# Properties predicted by machine learning for known or invented materials

Calculations on the MnNi2HgPt5Rh2 (001) surface (space group Amm2) with ML-RPBE yield an E_ad of O using RPBE of 2.15 eV.
With ML-RPBE, we obtain for the Sr4LuAg (311) surface (space group F-43m) an E_ad of H using RPBE of -0.73 eV.
Calculations on a (100) slab of zirconium dioxide (ZrO2) (space group P42/mnm) with an ML model of the study of adsorption in HSE06+D4 (starting from r2SCAN's structures) yield a H* adsorption energy ΔE_ads (hybrid DFT, HSE06+D4) of 0.99 eV.
With an ML model of the study of adsorption in HSE06 (starting from r2SCAN's structures), we obtain for the Hf3Co8Si2B8Os2 (001) surface (space group Pmma) a HSE06 adsorption energy of CO of -1.95 eV.